Machine-learning estimates, not calculations

[surrogate r²SCAN+rVV10] MnAl(001) (P4/mmm) grown on KBr(100) (Fm-3m) (remark: this method failed a lab check: work of separation): work of separation = 0.37 J/m²
[surrogate r²SCAN+rVV10] Bi4Se3(0001) (R-3m) grown on Ca3VN3(010) (Cmcm) (remark: this method failed a lab check: work of separation): work of separation = 0.74 J/m²
[surrogate r²SCAN+rVV10] BeSe(111)A (F-43m) grown on ZnS(10-10) (P63mc) [4H polytype]: work of separation = 0.72 J/m²
[surrogate r²SCAN+rVV10] I4/mcm V5Si3(100) on Fm-3m PtSn2(110): work of separation = 2.92 J/m²
[surrogate r²SCAN+rVV10] Na(110) (Im-3m) grown on Ag2SeO4(111) (Fddd) (remark: this method failed a lab check: work of separation): work of separation = 1.38 J/m²
[surrogate r²SCAN+rVV10] NiMnSb(110) (F-43m) grown on Cu2GeS3(010) (Cc) (remark: this method failed a lab check: work of separation): work of separation = 1.42 J/m²
[surrogate r²SCAN+rVV10] LaTe(100) (Fm-3m) grown on TiO2(100) (P42/mnm) (remark: this method failed a lab check: work of separation): work of separation = 1.61 J/m²
[surrogate r²SCAN+rVV10] Bi(01-15) (R-3m) grown on YNbO4(010) (C2/c) (remark: this method failed a lab check: work of separation): work of separation = 0.27 J/m²
[surrogate r²SCAN+rVV10] Hf(0001) on K-ended KMgF3(001) (cubic perovskite structure) (remark: this method failed a lab check: a work of adhesion's change between two substrates): work of separation = 0.56 J/m²
[surrogate r²SCAN+rVV10] LaGa2(10-11) (P6/mmm) grown on Fe(110) (Im-3m): work of separation = 2.81 J/m²
[surrogate r²SCAN+rVV10] Fe4N(110) (Pm-3m) grown on YRh2(110) (Fd-3m): work of separation = 4.23 J/m²
[surrogate r²SCAN+rVV10] I4/mcm Ta2Ni(211) on Fm-3m ScS(100): work of separation = 2.4 J/m²
[surrogate r²SCAN+rVV10] NdPdBi(110) (F-43m) grown on NaHoS2(10-14) (R-3m): work of separation = 0.89 J/m²
[surrogate r²SCAN+rVV10] I4/mmm MoSi2(001) on R-3c Ni3C(10-14): work of separation = 4.76 J/m²
[surrogate r²SCAN+rVV10] ZrSiO4(101) (zircon type)/Li(110) interface (remark: this method failed a lab check: a work of adhesion's change between two substrates): work of separation = 1.94 J/m²
[surrogate r²SCAN+rVV10] Ir3Si4(100) (Pnma) grown on Ho(10-10) (P63/mmc): work of separation = 4 J/m²